Properties predicted by machine learning for known or invented materials (not simulated directly):

| compound | space group | theory | remark | result |
|---|---|---|---|---|
| crystalline Nb₃Mo/a-HfO₂, with 4.5 interfacial O atoms per nm² | - | ML-r2SCAN | a learned potential made the glass | unrelaxed work of adhesion 3.08 J m-2 |
| BaPb3As | C2/m | ML-r2SCAN+rVV10 | - | formation energy -0.47 eV/atom |